ML estimates for real and hypothetical materials (not first-principles results):

ML-r2SCAN+D4 gives K13Br17 [P-43m] an εs of 6.1. ML-DFT-HSE06 gives PaTh4Zr2Cl12 [P-1] an estimated VBM–CBM gap of 0.7 eV.